These calculated values have been blurred a little, so none is exact

We ran approximate HSE on the Zn_Ga-V_Ga associate in gallium mononitride (GaN) (remark: Zn_Ga–v_Ga(0) can rearrange into a lower defect; the host may rearrange around Zn_Ga–v_Ga(0); Zn_Ga–v_Ga can rearrange into a lower defect) and found that its transition level below conduction band (0/-1) is 1.5 eV.

We ran approximate HSE on the La_Zr-Mg_Hf associate in ordered Hf0.5Zr0.5O2 [Pc] (ordered alloy) (remark: the host may rearrange around La_Zr–Mg_Hf(0); the host may rearrange around La_Zr–Mg_Hf(-1)) and found that its transition level below conduction band (0/-1) is 4.54 eV.

When the P_Si-V_Si associate in zirconium(IV) silicate (ZrSiO4) [I4_1/amd] is calculated with approximate HSE (remark: P_Si–v_Si can rearrange into a lower defect), the transition level below conduction band (0/-3) is 4.26 eV.

We ran approximate HSE on C on O's site in alpha-Al2O3 [R-3c] and found that its transition level below conduction band (0/-1) is 4.11 eV.

We ran approximate HSE on the Sc_Hf-Sc_Hf associate in monoclinic hafnium(IV) oxide [P2_1/c] and found that its transition level below conduction band (0/-2) is 4.32 eV.